| Formula | Theory | Remark | Young's modulus E [GPa] |
|---|---|---|---|
| glassy NiPNH (atomic ratio Ni:P:N:H = 35:26:17:22, mass density 2.996 g cm⁻³) | ML-r²SCAN+rVV10 | a learned potential made the glass | 231 |
| glassy Te₃₆.₄Sr₁.₁O₃₉.₃N₂₃.₁ | ML-r²SCAN+rVV10 | a learned potential made the glass | 43 |